ML-r²SCAN gives the amorphous SiO₂/HfO₂ interface modified by an oxide layer of 50 at.% Mo and 50 at.% Y on a cation basis (remark: a learned potential made the glass; this method failed a lab check; the HfO2 is largely crystalline) a threshold shift of -0.257 V.
ML-r²SCAN predicts that amorphous SiO₂/HfO₂ with a dipole layer of B oxide (3.6×10¹⁴ cations/cm²) (remark: a learned potential made the glass; this method failed a lab check; the HfO2 is largely crystalline) has a threshold shift of -0.140 V.
ML-r²SCAN predicts that the amorphous SiO₂/HfO₂ interface modified by an oxide layer of 75 at.% Sr and 25 at.% Ho on a cation basis (remark: a learned potential made the glass; this method failed a lab check; the HfO2 is largely crystalline) has a threshold shift of -0.992 V.
ML-r²SCAN predicts that the amorphous SiO₂/HfO₂ interface modified by an oxide layer of 75 at.% Al and 25 at.% Te on a cation basis (remark: a learned potential made the glass; this method failed a lab check; the HfO2 is largely crystalline) has a threshold shift of -0.069 V.
ML-r²SCAN gives the amorphous SiO₂/HfO₂ interface modified by an oxide layer of 75 at.% Cs and 25 at.% Ce on a cation basis (remark: a learned potential made the glass; this method failed a lab check; the HfO2 is largely crystalline) a threshold shift of -1.641 V.
ML-r²SCAN predicts that amorphous SiO2/HfO2 with an oxide layer of 75% In and 25% Dy (remark: a learned potential made the glass; this method failed a lab check; the HfO2 is largely crystalline) has a threshold shift of -0.197 V.
ML-r²SCAN gives the amorphous SiO₂/HfO₂ interface modified by an oxide layer of 75 at.% In and 25 at.% Y on a cation basis (remark: a learned potential made the glass; this method failed a lab check; the HfO2 is largely crystalline) a threshold shift of -0.210 V.
ML-r²SCAN predicts that amorphous SiO2/HfO2 with an oxide layer of 75% P and 25% Ba (remark: a learned potential made the glass; this method failed a lab check; the HfO2 is largely crystalline) has a threshold shift of -0.749 V.